Zn(0001) on CuAlO2(01−12) (delafossite structure) / ML-r2SCAN+rVV10 with HSE06 band edges / electron injection barrier: 1.42 eV
AgAs₂Cu₂KNa₂ (101) [C2/m] / ML-r2SCAN / specific surface energy: 0.45 J/m^2